# Approximate values from a learned model (not simulated directly)

Within ML-DD-RSH-CAM, Pd on C's site in Al4CO4 (Cmc21) (remark: further charges may be stable) is found to have a transition level ε(-/0) measured from the VBM of 5.47 eV.

Within ML-HSE06 hybrid DFT, a missing O atom in SrTiO3 (#148) (remark: further charges may be stable) is found to have a transition level ε(-/0) measured from the VBM of 4.60 eV.